formula, method, remark, result
"amorphous yttrium silicon magnesium oxynitride (Si/(Y+Si+Mg) = 0.38, Mg/(Y+Si+Mg) = 0.17, N/(N+O) = 0.4)", ML-r²SCAN, a learned potential made the glass, predicted band gap including tail states 3.16 eV
a-Si0.66Y0.17Ta0.17O2, ML-HSE, a learned potential made the glass, predicted band gap including tail states 5.31 eV
a-Te0.55Ge0.2Se0.17Ga0.08, ML-HSE, a learned potential made the glass, predicted band gap E_g excluding band-tail states 1.41 eV
a-Si0.58Y0.42O1.79, ML-r²SCAN, a learned potential made the glass, predicted band gap including tail states 4.68 eV